Output of a DFT surrogate for real and hypothetical materials (not first-principles results)

crystal & symmetry & system & theory & result \\
\hline
orthorhombic SrAl$_{4}$Ga$_{2}$S$_{10}$ & Fddd & 300 K & ML-r2SCAN & frequency ω at which the normalized cumulative κ$_{L}$ reaches 50% 38.7 cm⁻¹ \\
monoclinic BaPS$_{3}$ & P2$_{1}$/c & - & ML-r2SCAN+rVV10 & stiffness coefficient c$_{33}$ 55 GPa \\
hexagonal BaMnGa$_{10}$ & P$\bar{6}$m2 & - & ML-r2SCAN & interband part of Im ε(ω) at a photon energy of 1.25 eV 54.0 \\
orthorhombic LaGaOS$_{2}$ & Pbcm & - & ML-r2SCAN & bulk modulus 84 GPa \\
orthorhombic Sc$_{2}$As$_{4}$PbSe$_{6}$S$_{4}$ & Pnma & - & ML-r2SCAN & A^U 0.80 \\
tetragonal Ba$_{2}$HfPtO$_{6}$ & I4/mmm & - & ML-r2SCAN+U & hole mass parallel to the c-axis 2.13 m_e \\
orthorhombic Tl$_{2}$LiCuBr$_{4}$ & Fddd & - & ML-r2SCAN+rVV10 & predicted smallest direct band-gap energy E$_{g}$,dir 2.05 eV \\
orthorhombic VAs$_{2}$O$_{7}$ & Fdd2 & 300 K & ML-r2SCAN+U & median lifetime of heat-carrying phonons 3.86 ps \\